Estimated by a model fitted to DFT

When Fm-3m LaSb(100) on Fd-3m YIr2(111) is calculated with ML-predicted r2SCAN+rVV10, the work of separation is 2.19 J/m².
We ran ML-predicted r2SCAN+rVV10 on cementite-type Cr3C (011) on fcc thorium (111) and found that its work of separation is 3.79 J/m².
We ran ML-predicted r2SCAN+rVV10 on hexagonal dysprosium (0001) on hexagonal palladium silicide (10-10) and found that its work of separation is 3.8 J/m².
We ran ML-predicted r2SCAN+rVV10 on rhombohedral diyttrium carbide (10-14) on orthorhombic Ru2Si (010) and found that its work of separation is 3.09 J/m².